Neural-network predictions

Q: What does ML-r2SCAN+rVV10 give for Cs2GeI4 in I4/mmm, No. 139?
A: The electron effective mass is 0.219 m₀.

Q: What does ML-r2SCAN+rVV10 give for AlAgTe2 in Pmc21, No. 26?
A: The electron effective mass is 0.175 m₀.

Q: What does ML-r2SCAN+rVV10 give for Na3Al9Sb4Te9Se3 in Cc?
A: The electron effective mass is 0.55 m₀.

Q: What does ML-r2SCAN+rVV10 give for Ag2NaFrSe2 in P-3m1, No. 164?
A: The electron effective mass is 0.105 m₀.

Task: estimate the ML-r²SCAN result for LuAgMg2S4 in Pnma.
Answer: electron effective mass 0.77 m₀

Q: What does ML-r2SCAN+rVV10 give for C16H12Br2CuB8 in P-1?
A: The electron effective mass is 6.6 m₀.

Task: estimate the ML-r²SCAN result for HgMg8N6 in P63/mcm, No. 193.
Answer: electron effective mass 0.229 m₀

Q: What does ML-r2SCAN, without spin-orbit coupling, over all directions give for BeSr2As2P14 in P2, No. 3?
A: The electron effective mass is 0.91 m₀.

Q: What does ML-r2SCAN+rVV10 give for SnCa2Br6 in C2221, No. 20?
A: The electron effective mass is 1.23 m₀.

Q: What does ML-r²SCAN give for Gd3Sc2Tl3CuSe10 in P-1?
A: The electron effective mass is 2.14 m₀.

Q: What does ML-r2SCAN+rVV10 give for ZrSn15O17 in P1, No. 1?
A: The electron effective mass is 0.71 m₀.

Task: estimate the ML-r2SCAN+U result for Lu2CoS2O14Te2 in P-1, No. 2.
Answer: electron effective mass 17.6 m₀